| Crystal | Functional | Valence offset (film less substrate) [eV] |
|---|---|---|
| orthorhombic P(010)/orthorhombic YF3(010) junction | ML-r2SCAN+rVV10 with HSE06 band edges | 6.04 |
| Fm-3m K2Te(111) on P63/mmc Zr2N2S(0001) | ML-r2SCAN+rVV10 with HSE06 band edges | 0.43 |